Estimates, from a fitted model

For each compound: ML-estimated mean atomic volume [Å³]; ML-estimated characteristic Debye temperature [kelvins]; ML-estimated formation enthalpy per atom [eV/atom]
Al9 N2 O18 Sc1: 10.5, 745, -3.0
O8 S1 Sr1 Tb2: 13.1, 358, -3.0
Co1 Gd2 Ge1 O6: 11.5, 461, -2.8
Rb₀.₉₆Cs₀.₀₄FeCl₄: 29, 162, -1.5
TlCrH₃C₄Se₂N₂: 16.4, 194, 0.00
Al1 H6 I4 In1 Zr5: 19.1, 230, -0.72
Cl1 N3 Nd6 S4: 22, 278, -2.2
Ba₂Cu₁.₉₂V₀.₀₈FeF₁₂: 13.5, 292, -2.9
SrPr: 44, 152, -0.03
Yb2In13Au6: 22, 178, -0.38
H3 K1 Sn1: 19.4, 205, -0.09
Ag4 As2 Ba1: 22, 192, -0.36
As1 Mo1 O6 Sr2 (space group Cmme): 14.8, 338, -2.5
Dy3 N4 Pt1: 13.8, 371, -1.4
Ga₀.₁Zn₀.₉: 15.3, 318, -0.05
Au10 H2 Na2 O19 Sr2: 13.5, 244, -0.8